Estimated by a model fitted to DFT

crystal & theory & remark & work of separation [J/m²] \\
\hline
TiC(100) [Fm3̄m] covered by FeAl₃Si₂(001) [Pbcn] & ML-predicted r2SCAN+rVV10 & - & 3.1 \\
ZrW₂(100) [Fd3̄m] covered by ZrPtGe(100) [Pnma] & ML-predicted r2SCAN+rVV10 & - & 4.2 \\
Nb₅Si₃(101) [I4/mcm] covered by ZrTe(101̄1) [P6̄m2] & ML-predicted r2SCAN+rVV10 & - & 3.42 \\
Pbcn FeAl3Si2(100) on I41/amd YPO4(110) & ML-predicted r2SCAN+rVV10 & this method failed a lab check: work of separation & 0.91 \\
Pm-3m KNiF3(100) on P21/m HfSe3(101) & ML-predicted r2SCAN+rVV10 & - & 0.45 \\
In(101) on TaB(101) (CrB structure) & ML-predicted r2SCAN+rVV10 & this method has passed no lab check, and failed one on pairs that react & 2.39 \\
LaOF(100) [P4/nmm] covered by PbS(110) [Fm3̄m] & ML-predicted r2SCAN+rVV10 & - & 0.88 \\
RbF(100) [Fm3̄m] covered by Ta₂GaC(0001) [P6₃/mmc] & ML-predicted r2SCAN+rVV10 & this method failed a lab check: work of separation & 0.26 \\
Cmcm CaTi2O4(001) on P213 RhSi(100) & ML-predicted r2SCAN+rVV10 & - & 1.83 \\
RbLaS₂(101̄4) [R3̄m] covered by TaC(100) [Fm3̄m] & ML-predicted r2SCAN+rVV10 & this method failed a lab check: work of separation & 0.73 \\
FePt(001) [P4/mmm] covered by ScGe(111) [Cmcm] & ML-predicted r2SCAN+rVV10 & - & 3.86 \\
YOF(0001) [R3̄m] covered by SrZnO₂(001) [Pnma] & ML-predicted r2SCAN+rVV10 & - & 1.48 \\